Surrogate-model predictions

cubic TaN(100)/monoclinic TaAs₂(101̄) by surrogate r2SCAN+rVV10 => separation work 1.8 J m⁻²
orthorhombic Ru₅Si₃(100)/cubic SrTl(100) by surrogate r2SCAN+rVV10 => separation work 2.7 J m⁻²
tetragonal GeO₂(101)/cubic ScN(100) by surrogate r2SCAN+rVV10 => separation work 1.2 J m⁻²
B2 YAg(110)/bcc V(100) by surrogate r2SCAN+rVV10 => separation work 2.8 J m⁻²
cubic TaIr₃(111)/L12 NbIr₃(100) by surrogate r2SCAN+rVV10 => separation work 5.8 J m⁻²
P-3m1 TiSe2(0001) on Pnma YF3(010) by surrogate r2SCAN+rVV10 (remark: this method failed a lab check: work of separation) => separation work 0.2 J m⁻²
Cu(001)/RhSi(110) stack by surrogate r2SCAN+rVV10 (remark: this method has passed no lab check, and failed one on pairs that react) => ideal work of separation (W_sep) 2.9 J m⁻²
Au(001) on ZrO2(100) (polar orthorhombic hafnia structure) by surrogate r2SCAN+rVV10 (remark: this method failed a lab check: a work of adhesion's change between two substrates) => ideal work of separation (W_sep) 0.7 J m⁻²
Pm-3m HfRu(110) on Fm-3m ZrB12(110) by surrogate r2SCAN+rVV10 => separation work 4.4 J m⁻²
Au(111)/polar orthorhombic hafnia-structured ZrO₂(100) stack by surrogate r2SCAN+rVV10 (remark: this method failed a lab check: a work of adhesion's change between two substrates) => ideal work of separation (W_sep) 0.7 J m⁻²
Pm-3m AuZn(111) on Pm-3m RbCaF3(100) by surrogate r2SCAN+rVV10 (remark: this method failed a lab check: work of separation) => separation work 0.6 J m⁻²
Pm-3m Cu3Au(100) on P6/mmm ZrB2(11-20) by surrogate r2SCAN+rVV10 => separation work 4.3 J m⁻²
cubic TiW(110) [bcc (110)]/tetragonal HgCdTe₂(112) [zincblende (110)] by surrogate r2SCAN+rVV10 (remark: this method failed a lab check: work of separation) => separation work 2.3 J m⁻²
Pm-3m VRh3(111) on Fm-3m Pd(100) by surrogate r2SCAN+rVV10 => separation work 4.3 J m⁻²
WC-type MoP(101̄1)/CrB-type TaB(111) by surrogate r2SCAN+rVV10 => separation work 4.2 J m⁻²
Fd-3m MgCu2(100) on Fm-3m Cu(100) by surrogate r2SCAN+rVV10 => separation work 3.2 J m⁻²
D03 LaMg₃(100)/orthorhombic Ti₉Se₂(100) by surrogate r2SCAN+rVV10 => separation work 2.3 J m⁻²
fcc Cu(100)/wurtz-stannite Cu₂CdSiS₄(110) by surrogate r2SCAN+rVV10 (remark: this method failed a lab check: work of separation) => separation work 1.1 J m⁻²
orthorhombic ScAlN₂(110) [wurtzite (10-10)]/cubic CaO(100) by surrogate r2SCAN+rVV10 => separation work 1.5 J m⁻²
cubic TaC(100)/orthorhombic Bi₂TeO₅(100) by surrogate r2SCAN+rVV10 (remark: this method failed a lab check: work of separation) => separation work 1.1 J m⁻²
bcc Na(100)/hexagonal Si₃N₄(112̄0) by surrogate r2SCAN+rVV10 (remark: this method failed a lab check: work of separation) => separation work 2.3 J m⁻²
cubic Ir(111)/rhombohedral Zr₃O(101̄1) by surrogate r2SCAN+rVV10 => separation work 4.8 J m⁻²
tetragonal InGaP₂(112) [zincblende (110)]/mullite-type Bi₂Al₄O₉(100) by surrogate r2SCAN+rVV10 => separation work 0.8 J m⁻²
Fddd BaAu2P4(001) on P3121 BeF2(10-10) by surrogate r2SCAN+rVV10 => separation work 0.7 J m⁻²
Ta(110)/InTaO₄(1̄11) stack by surrogate r2SCAN+rVV10 (remark: this method failed a lab check: a work of adhesion's change between two substrates) => ideal work of separation (W_sep) 2.7 J m⁻²
Fm-3m VH2(111) on I-42d AgGaTe2(110) by surrogate r2SCAN+rVV10 (remark: this method failed a lab check: work of separation) => separation work 0.6 J m⁻²
hexagonal Co(101̄0)/tetragonal LaCuOSe(102) by surrogate r2SCAN+rVV10 (remark: this method failed a lab check: work of separation) => separation work 1.5 J m⁻²
hexagonal Be(0001)/rhombohedral NiS(112̄0) by surrogate r2SCAN+rVV10 => separation work 1.9 J m⁻²
rhombohedral PdCoO₂(011̄5)/orthorhombic GeAsSe(001) by surrogate r2SCAN+rVV10 (remark: this method failed a lab check: work of separation) => separation work 1.3 J m⁻²
monoclinic TaSb₂(201̄)/C15 YRh₂(110) by surrogate r2SCAN+rVV10 => separation work 3 J m⁻²
bcc V(111)/hexagonal PtSn(101̄0) by surrogate r2SCAN+rVV10 => separation work 3.3 J m⁻²
cubic LiZn(110)/orthorhombic Sc₂S₃(001) by surrogate r2SCAN+rVV10 (remark: this method failed a lab check: work of separation) => separation work 1.3 J m⁻²